Estimates, from a fitted model

# ML-estimated E_g [eV]; ML-estimated Debye temperature θ_D [K]; ML-estimated volume per atom [Å³]; ML-estimated formation enthalpy [eV/atom]; ML-estimated thermal conductivity [W/(m K)]
Si0.91Ge0.09 | 1.0, 562, 20, -0.05, 35.4
Al0.9Ga0.1P0.556Sb0.444 | 1.6, 371, 24, -0.49, 9.6
BiWO4 | 2.8, 285, 13.7, -1.9, 2.16
Pb0.65Sr0.35S | 1.8, 221, 27, -1.2, 1.05
Ba3Sm2P4S16 | 3.3, 243, 25, -1.4, 0.92
NaSmTe2 | 2.0, 188, 32, -1.5, 1.60
Al0.1In0.9As | 0.62, 250, 27, -0.32, 7.8
La3AgGeSe7 | 2.0, 226, 26, -1.6, 0.74